Machine-learning estimates for real and hypothetical materials

[ML-r2SCAN shifted to the HSE06 gap] triclinic Y3Mo4O16F (space group P-1): optical anisotropy Δn (589 nm) = 0.08
[ML-HSE] triclinic KNa2Sr4Mg2As5 (space group P-1): Δn = 0.06